Q: What does ML-r2SCAN meta-GGA give for the ZnS(110)/Ta$_2$C interface?
A: The interfacial energy is 0.9 J m-2.

Task: estimate the ML-r2SCAN meta-GGA result for the Si(001)/MgIr$_2$ interface.
Answer: interfacial energy -0.5 J m-2

Task: estimate the ML-r2SCAN meta-GGA result for Mg2Au on GaN(000-1).
Answer: interfacial energy 1.1 J m-2

Task: estimate the ML-r2SCAN meta-GGA result for the GaAs(001)/Hf$_5$Sn$_3$ interface.
Answer: interfacial energy 0.0 J m-2

Task: estimate the ML-r2SCAN meta-GGA result for ZrGa2 on Ga2AsP(001).
Answer: interfacial energy 0.7 J m-2

Q: What does ML-r2SCAN meta-GGA give for the ZnS(110)/HfGa$_3$ interface?
A: The interfacial energy is 0.7 J m-2.

Task: estimate the ML-r2SCAN meta-GGA result for the AlGaSb$_2$(001)/PdTe$_2$ interface.
Answer: interfacial energy 0.4 J m-2

Q: What does ML-r2SCAN meta-GGA give for Na on diamond(111)?
A: The interfacial energy is 3.9 J m-2.

Task: estimate the ML-r2SCAN meta-GGA result for the ZnO(0001)/CoSn$_2$ interface.
Answer: interfacial energy 0.8 J m-2

Q: What does ML-r2SCAN meta-GGA give for Ta on 3C-SiC(001)?
A: The interfacial energy is 1.5 J m-2.

Q: What does ML-r2SCAN meta-GGA give for the α-Ga$_2$O$_3$(0001)/HfAl$_3$ interface?
A: The interfacial energy is -3.3 J m-2.

Q: What does ML-r2SCAN meta-GGA give for ErPt3 on InAlAs2(001)?
A: The interfacial energy is 0.4 J m-2.

Task: estimate the ML-r2SCAN meta-GGA result for HfMo2 on 3C-SiC(110).
Answer: interfacial energy 1.8 J m-2

Q: What does ML-r2SCAN meta-GGA give for Ti2In5 on AlSb(001)?
A: The interfacial energy is 0.8 J m-2.

Q: What does ML-r2SCAN meta-GGA give for the AlAs(110)/Ta$_3$Sn interface?
A: The interfacial energy is 1.1 J m-2.

Task: estimate the ML-r2SCAN meta-GGA result for ScGa on GaP(001).
Answer: interfacial energy -0.4 J m-2